Approximate values: calculated results with some random noise added.

The entry for Be migration by the interstitial mechanism in SiC (P63mc, 4H, charge +2) records the approximate HSE migration barrier (within the (0 0 1) plane) as about 1.66 eV.
For 4H-SiC(0001) covered by Eu (remark: this method failed its lab check), we find the approximate r2SCAN with HSE06 band edges electron barrier to be about 1.02 eV.
At the approximate HSE level, the transition level below conduction band (-2/-3) for B on N's site next to a vacancy of N in h-BN (P63/mmc) (remark: B_N–v_N(-2) has rearranged away from the named sites; B_N–v_N(-3) has rearranged away from the named sites; B_N–v_N(-3) may not be converged; at or just beyond a band edge in HSE06) is 0.07 eV.
With exchange and correlation described by approximate HSE, the transition level below conduction band (0/-2) for the Cu-La pair (Cu_i–La_Hf) in m-HfO2 is about 0.51 eV.
Approximate HSE06+SOC predicts the shift of the electron barrier for B_Si at the a-Ti0.50Si0.50/Si contact (plane 2, site 1, 4 Si neighbours, sample 23) to be 0.2 eV.
With exchange and correlation described by approximate r²SCAN, the migration barrier (within the (0 0 1) plane) for Br interstitial migration in hexagonal BN (P6_3/mmc, charge state -1) is about 0.3 eV.
Our approximate HSE estimate of the migration barrier (along [0 1 0]) for Cu migration by the interstitial mechanism in Ga2O3 (C2/m, β-phase, charge +1) is 0.07 eV.
For the segregation energy (from the interior of In0.5Al0.5As) for Cl_i at the In0.5Al0.5As/InP(001) heterointerface (1.43×10¹⁴ per cm²) (remark: a nearly equal site gives another shift), the approximate HSE value is 0.10 eV.
The approximate r²SCAN prediction for the binding energy (positive if they attract) (N_O(-1) + H_i(-1) → N_O–H_i(-2)) of the H-N pair (H_i–N_O) in MgO is -0.82 eV.
Property: top of the highest hop in which the guest moves; system: v_O-mediated N_O diffusion in rhombohedral LiTaO3 (R3c, charge state +1); approximate r²SCAN value: 1.98 eV.
